Values estimated by a neural network for real and hypothetical materials.

Crystal, Space group, System, Functional, Remark, Result
hexagonal AcRhSn, P-62m, -, ML-r2SCAN meta-GGA, -, bulk modulus 90 GPa
rhombohedral Mg8ZrSc5Pd14, R-3, -, ML-r2SCAN meta-GGA, -, shear modulus 30 GPa
hexagonal Mo3N2, P63/mcm, "neutral nitrogen vacancy defect (Vac(N)), N-rich conditions", ML-r2SCAN meta-GGA, -, formation energy 1.2 eV
monoclinic ZnMoF6, C2/m, -, ML-HSE06 hybrid DFT, -, electronic permittivity 2.4
monoclinic BaMg3O4, P2/c, -, ML-r²SCAN+rVV10, -, formation energy -2.8 eV per atom
Ga2SiSb3, C2/m, (110) surface, ML-r²SCAN+D4, -, ionization potential 4.8 eV
amorphous SiO2/HfO2 with an oxide layer of 75% Tl and 25% Te, -, -, ML-r2SCAN meta-GGA, a learned potential made the glass; this method failed a lab check; the HfO2 is largely crystalline, threshold shift -1.11 V
P4/nmm WO3(001) on Fm-3m ThSe(100), -, -, ML-r²SCAN+rVV10, this method failed a lab check, work of separation 2.3 J/m²
trigonal LaGaIrO6, P-31c, -, ML-r2SCAN meta-GGA, -, static dielectric constant 25
monoclinic C22H12S, P21, vanadium atom occupying a hydrogen lattice site, ML-r²SCAN+rVV10 with HSE06 band edges, further charges may be stable, transition level above valence band (+1/0) 1.1 eV
monoclinic ZnIn2Se2O2, C2, -, ML-r²SCAN+rVV10, -, bulk modulus 61 GPa
Al3In4Ga, I4/mmm, -, ML-r2SCAN meta-GGA, -, shear modulus 10 GPa
In(101) on TiSi(210) (FeB structure), -, -, ML-r²SCAN+rVV10, this method failed a lab check, work of separation 1.5 J/m²
Cu2IrO4, I41/amd, "(001) surface, from the bulk band edges", ML-r²SCAN+U, -, ionization potential 5.7 eV
orthorhombic Al4RhMg7, Pmm2, -, ML-r2SCAN meta-GGA, -, plasma frequency 4.7 eV
La4Sn3Se12, P4mm, -, ML-DFT (PBEsol), -, predicted band gap 0.3 eV
cubic ordered In0.75Al0.25Sb, P-43m, "neutral aluminum vacancy defect (Vac(Al)), Al-rich conditions", ML-r2SCAN meta-GGA, -, formation energy 2.6 eV
orthorhombic HfMgIr, Cmcm, -, ML-r2SCAN meta-GGA, -, predicted band gap 0.0 eV
hexagonal Sc2Mg, P63/mmc, "Mg_Sc–Sc_Mg double antisite, charge: 0", ML-r2SCAN meta-GGA, -, energy to exchange two nearby atoms 0.5 eV
triclinic CuTi2PbO6, P-1, 300 K, ML-r²SCAN+U, -, isotopically pure lattice thermal conductivity 2.9 W/(m K)
orthorhombic K6Al2Zn3Te6S2, Ibam, -, ML-HSE06 with spin-orbit coupling, -, predicted band gap 2.4 eV
AsSbSe glass (atomic ratio As:Sb:Se = 9:43:48), -, -, ML-r²SCAN+rVV10, a learned potential made the glass, formation energy -0.1 eV/atom
orthorhombic Ta2Ti9Nb2V8, Cmme, -, ML-r2SCAN meta-GGA, -, mean linear thermal expansion at 300 K 8 ppm/K
Ag2MgGeTe4, I-42m, Li on Mg's site, "an ML model of the study of a defect (r²SCAN+rVV10, against HSE06's band edges)", further charges may be stable, "defect's formation energy in mid-gap, under the growth that favours it 0.1 eV"
GeF4 (2L), -, -, ML-r²SCAN+rVV10, this method failed a lab check, work of separation 0.32 J/m²
TiN (001)/B-terminated TaB2 (0001), -, -, ML-r²SCAN+rVV10, this method failed a lab check, work of separation 2.1 J/m²
amorphous La86Zr11Y3 oxide, -, -, ML-r²SCAN with HSE06's shift, a learned potential made the glass; this method failed a lab check, predicted Tauc gap 5.0 eV
"a-SiO2/a-HfO2 (oxide layer: 50% P + 50% Mg, 10.9×10¹⁴ cations/cm²)", -, -, ML-r2SCAN meta-GGA, a learned potential made the glass; this method failed a lab check; the HfO2 is largely crystalline, threshold shift -0.33 V
GaSiTeSe glass (atomic ratio Ga:Si:Te:Se = 38:6:44:12), -, -, ML-r²SCAN+D3, a learned potential made the glass, predicted gap without tail states 1.5 eV
rhombohedral LaSc9TaSi3N5, R-3m, "neutral tantalum vacancy defect (Vac(Ta)), Ta-rich conditions", ML-r2SCAN meta-GGA, -, formation energy 1.2 eV
monoclinic BaSrNiC2, C2/m, -, ML-PBEsol+SOC, -, resistivity at 300 K 55 μΩ cm
tetragonal Sc2GaAg3, P4/mmm, -, ML-r2SCAN meta-GGA, -, plasma frequency 4.5 eV